Crystal, Theory, Remark, n-type barrier height [eV]
TiAlN₂(001) [rock salt (100)] deposited on SrTiN₂(001), ML-r2SCAN+rVV10 with HSE06 band edges, this method failed a lab check, -0.1
CuS₂(100) deposited on InAs(110), ML-r2SCAN+rVV10 with HSE06 band edges, this method failed a lab check, -0.1
V(110) deposited on MgGeP₂(101), ML-r2SCAN+rVV10 with HSE06 band edges, this method failed a lab check, 0.9
"ScB₂(0001) deposited on Zn₂SiO₄(213̄1), fit 3", ML-r2SCAN+rVV10 with HSE06 band edges, this method failed a lab check, 0.5
TiC(100) deposited on SrTe(100), ML-r2SCAN+rVV10 with HSE06 band edges, this method failed a lab check, 1.6
NiSi(001) deposited on Ge₄As₂Te₇(0001), ML-r2SCAN+rVV10 with HSE06 band edges, this method failed a lab check, 0.0
VN(100) deposited on ZnSb₂O₆(100), ML-r2SCAN+rVV10 with HSE06 band edges, this method failed a lab check, -0.4
Zr₅Al₃C(0001) deposited on PbCl₂(001), ML-r2SCAN+rVV10 with HSE06 band edges, this method failed a lab check, 0.8
"CuAu(101) deposited on LaOF(001), fit 3", ML-r2SCAN+rVV10 with HSE06 band edges, this method failed a lab check, 3.7
HoMg(110) deposited on orthorhombic BaZrO₃(001), ML-r2SCAN+rVV10 with HSE06 band edges, this method failed a lab check; 4f levels left out, 0.3
P63/mmc Cd(10-10) on Fm-3m KF(100), ML-r2SCAN+rVV10 with HSE06 band edges, this method failed a lab check, 3.2
Ir₂Si(010) deposited on AlAs(110), ML-r2SCAN+rVV10 with HSE06 band edges, this method failed a lab check, 0.8
Pd₇Se₂(001) deposited on CdUO₄(010), ML-r2SCAN+rVV10 with HSE06 band edges, this method failed a lab check, 1.0
Al(111) deposited on CuBr(110), ML-r2SCAN+rVV10 with HSE06 band edges, this method failed a lab check, 1.1
Hf₃AlN(001) deposited on ScTaO₄(010), ML-r2SCAN+rVV10 with HSE06 band edges, this method failed a lab check, 0.9
Mo₂N(001) deposited on P₂O₅(100), ML-r2SCAN+rVV10 with HSE06 band edges, this method failed a lab check, 0.9
P6/mmm YSi2(10-10) on Cc Ga2Se3(010), ML-r2SCAN+rVV10 with HSE06 band edges, this method failed a lab check, 0.9
P63/mmc Zr(10-10) on P-421m BaS3(001), ML-r2SCAN+rVV10 with HSE06 band edges, this method failed a lab check, 0.5
ZrIr₃(110) deposited on BaWO₄(001), ML-r2SCAN+rVV10 with HSE06 band edges, this method failed a lab check, 1.7
FeCo(110) deposited on Sr₃GeO(100), ML-r2SCAN+rVV10 with HSE06 band edges, this method failed a lab check, 0.8
YPt₃(111) deposited on CaGa₄O₇(100), ML-r2SCAN+rVV10 with HSE06 band edges, this method failed a lab check, 1.2
Y₃Ge₄(001) deposited on Ca₂Ge(011), ML-r2SCAN+rVV10 with HSE06 band edges, this method failed a lab check, 0.6
W₂C(101) deposited on cubic HfO₂(110), ML-r2SCAN+rVV10 with HSE06 band edges, this method failed a lab check, 1.7
YCu₅(0001) deposited on Te₂SO₇(110), ML-r2SCAN+rVV10 with HSE06 band edges, this method failed a lab check, 2.1
"Au(110) deposited on CaF₂(110), fit 2", ML-r2SCAN+rVV10 with HSE06 band edges, this method failed a lab check, 4.5
TiW(111) [bcc (111)] deposited on AlAsO₄(0001), ML-r2SCAN+rVV10 with HSE06 band edges, this method failed a lab check, 0.9
Al(110) deposited on CsPbCl₃(100), ML-r2SCAN+rVV10 with HSE06 band edges, this method failed a lab check, 0.4
Fm-3m TaC(100) on C2/c SrGa4O7(100), ML-r2SCAN+rVV10 with HSE06 band edges, this method failed a lab check, 1.0
YB₁₂(100) deposited on rhombohedral BaTiO₃(112̄0), ML-r2SCAN+rVV10 with HSE06 band edges, this method failed a lab check, 0.2
Mo₃B₂(100) deposited on GdGaO₃(100), ML-r2SCAN+rVV10 with HSE06 band edges, this method failed a lab check; 4f levels left out, 1.9
TaAs(101) deposited on BiTaO₄(010), ML-r2SCAN+rVV10 with HSE06 band edges, this method failed a lab check, 1.5
Ag(100) deposited on CuAlTe₂(001), ML-r2SCAN+rVV10 with HSE06 band edges, this method failed a lab check, 1.6